Surrogate-model predictions for materials that may not exist:

Compound  Space group  System  Method  Remark  Result
Pd(001) on top of rutile-structured MgF₂(110)  -  -  ML-r2SCAN+rVV10 with HSE06 band edges  -  barrier height Φ_Bn 3.4 eV
Zr₁₂InClC₆Te₄  P3  -  ML-r²SCAN  -  shear elastic modulus 81 GPa
amorphous Ge26Sb22Te52  -  -  ML-r2SCAN+rVV10  a learned potential made the glass  formation energy per atom 0.0 eV per atom
InAlSb₂  R3m  Al interstitial (Alᵢ), in the growth that favours it most  ML-r2SCAN+rVV10 with HSE06 band edges  further charges may be stable  defect formation energy with E_F halfway between the VBM and CBM 2.6 eV
Sr₃Bi₂O₆  I4/mmm  -  ML-r²SCAN  -  electronic contribution to the dielectric constant 5.5
arsenene monolayer/TiSe₂  -  -  ML-r2SCAN+rVV10  -  unrelaxed work of separation W_sep 0.3 J/m2
Sm₄MgRu (100)  F4̄3m  -  ML-r²SCAN  -  surface energy per unit area 1.1 J/m2
inverse perovskite Ba₃GeO (210)  Pnma  -  ML-r2SCAN+rVV10  -  surface energy per unit area 0.7 J/m2
Al₃₂.₄Ta₅.₅Si₄.₇O₂₈.₇N₂₈.₇ glass  -  -  ML-r2SCAN+rVV10  a learned potential made the glass  formation energy per atom -2.2 eV per atom
Zr₂TeO₂  C2/c  -  ML-HSE  -  predicted band gap 0.2 eV
CdTe(111)B (F4̄3m)/RbHoSe₂(0001) (R3̄m)  -  -  ML-r2SCAN+rVV10 with HSE06 band edges  4f levels left out  hole barrier from CdTe into RbHoSe₂ 0.3 eV
Cu(111) on top of Si-terminated A15-structured Mo₃Si(110)  -  -  ML-r2SCAN+rVV10  this method failed a lab check  interfacial work of separation 3.2 J/m2
LaGaO₃–CaSnO₃ heterointerface (substrate: GdScO₃(001))  -  -  an ML model of a dielectric-dependent hybrid + spin-orbit coupling  this method failed a lab check  hole barrier from LaGaO₃ into CaSnO₃ 0.7 eV
Fm-3m DyH2(111) on Fm-3m TiN(100)  -  -  ML-r2SCAN+rVV10  this method failed a lab check  interfacial work of separation 1.4 J/m2
crystalline AlW on amorphous Al2O3  -  -  ML-r²SCAN  a learned potential made the glass  unrelaxed work of separation 2.3 J/m2
Cd4BeSe5  I-4  interstitial Se  ML-r2SCAN+rVV10 with HSE06 band edges  further charges may be stable  ε(0/+1) − E_v 0.4 eV
β-Al₁.₂₅Ga₀.₇₅O₃–β-Al₁.₅In₀.₅O₃ heterointerface (substrate: β-Ga₂O₃(2̄01))  -  -  an ML model of a dielectric-dependent hybrid + spin-orbit coupling  this method failed a lab check  electron barrier from β-Al₁.₂₅Ga₀.₇₅O₃ into β-Al₁.₅In₀.₅O₃ 0.0 eV
Pt(001) on top of sinoite-structured Si₂N₂O(010)  -  -  ML-r2SCAN+rVV10  this method failed a lab check  interfacial work of separation 2.3 J/m2
Pnma NiSi(001) on R-3 MgTiO3(0001)  -  -  ML-r2SCAN+rVV10 with HSE06 band edges  this method failed a lab check  barrier height Φ_Bn 0.7 eV
Si₀.₉₀₆₂₅Sn₀.₀₉₃₇₅–Si₀.₅₆₂₅Ge₀.₄₃₇₅ heterointerface (substrate: In₀.₅Al₀.₅As(001))  -  -  ML-HSE06 + spin-orbit coupling  this method failed a lab check  hole barrier from Si₀.₉₀₆₂₅Sn₀.₀₉₃₇₅ into Si₀.₅₆₂₅Ge₀.₄₃₇₅ -0.1 eV
Ce₃NaSiS₇  C2  -  ML-HSE  -  average electron effective mass 17 m_e
crystalline Pd on amorphous HfSiO4 with 4.5 O/nm² between them  -  -  ML-r²SCAN  a learned potential made the glass; this method failed a lab check  metal gate effective work function 6.2 eV
Ca₆Pr₄Mn₅H₃₀  I4  -  ML-r²SCAN  4f levels left out  predicted band gap 0.0 eV
Na₃MnSr₂S₆  C2/m  -  ML-HSE  -  predicted band gap 0.0 eV